Calculated results with some random noise added

Calculations on Mg on Si's site next to Sc on Si's site in 4H-SiC in P63mc with approximate DFT-HSE06 yield a (0/-) charge transition level above the VBM of 0.63 eV.
Calculations on a defect pair of a germanium atom occupying a silicon lattice site and a carbon atom occupying a silicon lattice site in beta-Si₃N₄ in P6₃/m with approximate DFT-HSE06 (remark: the host may rearrange around C_Si–Ge_Si(-4); some electrons of C_Si–Ge_Si(-4) may be the host's own; C_Si–Ge_Si(-4) may not be converged) yield a (2-/4-) charge transition level above the VBM of 5.29 eV.